| crystal | space group | functional | ρ(300 K) [μΩ-cm] |
|---|---|---|---|
| LaGePdPb2Au | Cm | ML-r2SCAN meta-GGA | 55 |
| Yb15AlAg2Sn3Ge12 | Pmma | ML-r2SCAN meta-GGA | 53 |
| Co3CuSc2 | R-3m, No. 166 | ML-r2SCAN meta-GGA | 22 |
| Bi3La4Se | Cmmm, No. 65 | ML-PBEsol + SOC | 33 |
| SnCo3Ge2 | P6/mmm, No. 191 | ML-r2SCAN meta-GGA | 9 |
| Au3Ba4 | R-3m, No. 166 | ML-r2SCAN meta-GGA | 64 |
| Ti4TaN4 | I4/m | ML-r2SCAN meta-GGA | 36 |
| Bi8Ni3Co | P2/m, No. 10 | ML-r2SCAN meta-GGA | 22 |
| Ga5IrMg | P4/mmm, No. 123 | ML-r2SCAN meta-GGA | 24 |
| Mn2MgLuHo2Si4 | Pm, No. 6 | ML-DFT (PBEsol) | 120 |
| IrSmP | P6_3/mmc, No. 194 | ML-r2SCAN meta-GGA | 51 |
| PdCdSb | F-43m | ML-DFT (PBEsol) | 12 |